Task: estimate the ML-r2SCAN result for Ca2Mg4SbPN2 in P422 (remark: without LO-TO splitting).
Answer: ω_max(Γ) 544 cm⁻¹